# Estimates from a network trained on simulations for known or invented materials

Cu₂MoAl (Fm3̄m, #225), (100) slab; ML-r2SCAN meta-GGA; surface energy: 2.12 J/m2